Formula, Theory, Remark, Interfacial work of separation [J/m2]
Sn(100) on CuInSe₂(110), ML-r²SCAN+rVV10, this method failed a lab check, 0.59
Lu₂Ti₂O₇(110) on RbNdS₂(101̄4), ML-r²SCAN+rVV10, this method failed a lab check, 0.76
"P6/mmm LaGa2(10-12) on Fm-3m CaS(100), fit 2", ML-r²SCAN+rVV10, this method failed a lab check, 0.86
"BaI₂(001) on InP(111)B, fit 3", ML-r²SCAN+rVV10, this method failed a lab check, 0.48
P4/mmm PdHg(101) on R3m GeTe(11-20), ML-r²SCAN+rVV10, this method failed a lab check, 1.08
"Fm-3m HfC(100) on Fm-3m K2Pt(110), fit 3", ML-r²SCAN+rVV10, this method failed a lab check, 1.00
F-43m AlAs(100) on R-3m NaScO2(10-14), ML-r²SCAN+rVV10, this method failed a lab check, 1.11
Na(100) on Zr₃GeO₈(001), ML-r²SCAN+rVV10, this method failed a lab check, 0.88